SrYCuSe3 in Cmcm, orthorhombic by ML-DFT-HSE06 => estimated energy band gap 1.89 eV
RaCaInP2 in Cmc21, orthorhombic by ML-DFT-HSE06 => estimated energy band gap 0.00 eV
Ba2InO3Cl in P4/nmm, tetragonal by ML-DFT-HSE06 => estimated energy band gap 3.49 eV
ordered ZnNi2Sb0.5As1.5 in P-4m2, tetragonal by ML-DFT-HSE06 => estimated energy band gap 0.00 eV
Ba5Hf6MgO16 in P-42m, tetragonal by ML-DFT-HSE06 => estimated energy band gap 0.07 eV
YTi3Tl5O4F14 in I4/mmm by ML-DFT-HSE06 => estimated energy band gap 3.78 eV
LiIrAu2 in Fm-3m, cubic by ML-DFT-HSE06 => estimated energy band gap 0.00 eV
Na2ScAlTi2Se8 in P2221, orthorhombic by ML-DFT-HSE06 => estimated energy band gap 1.24 eV
Bi3Nb6O14 in P1, triclinic by ML-DFT-HSE06 => estimated energy band gap 0.11 eV
MgZn7O8 in P3m1 by ML-DFT-HSE06 => estimated energy band gap 2.80 eV
Ca8Sc15VO32 in R-3m, rhombohedral by ML-PBE0 => estimated energy band gap 4.09 eV
Sr2Mn2CoIrO12 in P21/m, monoclinic by ML-DFT-HSE06 => estimated energy band gap 1.61 eV
AlCr2N3 in P-3m1, trigonal by ML-DFT-HSE06 => estimated energy band gap 2.72 eV
In4Cu2Se3S4 in P-1 by ML-G0W0 with spin-orbit coupling => estimated energy band gap 0.75 eV
Mg11InSe4Te8 in P1, triclinic by ML-DD-r2SCANH with spin-orbit coupling => estimated energy band gap 1.62 eV
Dy2Ti3GeO11 in Pmm2 by ML-DD-r2SCANH with spin-orbit coupling (remark: 4f levels left out) => estimated energy band gap 5.17 eV